ML estimates for real and hypothetical materials (not simulated directly).

Task: estimate the ML-HSE result for rhombohedral C2Fe3NiP2Sm2 (space group R3m) (remark: 4f levels left out).
Answer: estimated energy gap 0.00 eV

Q: What does ML-r²SCAN give for amorphous Ge48Pb37Pt15 oxide (remark: a learned potential made the glass)?
A: The εs is 13.4.

Q: What does ML-HSE06+D3 give for SiAg6GeP14 (space group P32)?
A: The estimated energy gap is 1.14 eV.

Task: estimate the ML-r²SCAN result for tetragonal ScSi2Zr2 (space group P4/mbm).
Answer: heat of formation -0.86 eV per atom

Task: estimate the ML-r2SCAN+rVV10 result for orthorhombic F2GeO (space group Cmc2_1).
Answer: hole effective mass 7.2 m₀

Task: estimate the ML-r²SCAN result for monoclinic AgAlAsK2Sb (space group C2/m).
Answer: isotropic average of the lattice thermal conductivity tensor at 300 K without isotopic disorder (phonon Boltzmann equation, r2SCAN meta-GGA) 1.08 W/m·K

Task: estimate the ML-r²SCAN result for CaZr2ScTe4 (space group P2/m).
Answer: estimated energy gap 0.00 eV

Task: estimate the ML-HSE result for silicon at the nitrogen position (SiN) in monoclinic Cu(C4H4N2)(SCN) (space group P2_1) (remark: further charges may be stable).
Answer: (+/0) defect level above the top of the valence band 0.17 eV